Rough figures, taken from calculations and perturbed at random

## zinc-blende GaP (F-43m), Cd on Ga's site next to Zn on Ga's site
approximate HSE results
binding energy of the complex (positive = bound) for (Cd$_{\mathrm{Ga}}$–Zn$_{\mathrm{Ga}}$)$^{2-}$ from Cd$_{\mathrm{Ga}}^{-}$ + Zn$_{\mathrm{Ga}}^{-}$: -0.21 eV

## rock-salt magnesium monoxide, V$_{\mathrm{Mg}}$–Ti$_{\mathrm{Mg}}$ complex
approximate HSE results
binding energy of the complex (positive = bound) for (Ti$_{\mathrm{Mg}}$–V$_{\mathrm{Mg}}$)$^{0}$ from Ti$_{\mathrm{Mg}}^{2+}$ + V$_{\mathrm{Mg}}^{2-}$: 2.45 eV

## 3C-carborundum (F$\bar{4}$3m, cubic), diffusion of interstitial Sn, charge state +4
approximate r²SCAN results
migration energy (E$_{m}$) for three-dimensional transport: 4.89 eV

## ordered zinc-blende InGaAs$_{2}$ (P$\bar{4}$m2, tetragonal), diffusion of interstitial Mo, charge state +2, unpaired electrons: 2
approximate HSE results
remark: The search reached its limit of time before it had tried every likely hop, so a lower path is likelier than usual; If the spin changes on the way, to 4 unpaired electrons, the barrier in r2SCAN could be as low as 0.62 eV; If the spin changes on the way, to 4 unpaired electrons, the barrier in HSE06 could be as low as 0.62 eV
migration barrier in the (0 0 1) plane: 0.97 eV

## baddeleyite-type hafnium(IV) oxide, Li$_{\mathrm{i}}$–C$_{\mathrm{O}}$ complex
approximate HSE results
binding energy of the complex (positive = bound) for (C$_{\mathrm{O}}$–Li$_{\mathrm{i}}$)$^{0}$ from C$_{\mathrm{O}}^{-}$ + Li$_{\mathrm{i}}^{+}$: 0.67 eV

## alpha-aluminum(III) oxide (R$\bar{3}$c, rhombohedral), V$_{\mathrm{O}}$–N$_{\mathrm{O}}$ complex
approximate HSE results
binding energy of the complex (positive = bound) for neutral defects: 1.78 eV

## zinc-blende gallium monoarsenide (F$\bar{4}$3m, cubic), vacancy-assisted diffusion of substitutional B on Ga sites, charge state -3
approximate r²SCAN results
migration energy (E$_{m}$) for three-dimensional transport: 2.93 eV

## rhombohedral LaAlO3 (R-3c), Hf on Al's site next to Mg on Al's site
approximate HSE results
transition level ε(2+/+) measured down from the CBM: 5.16 eV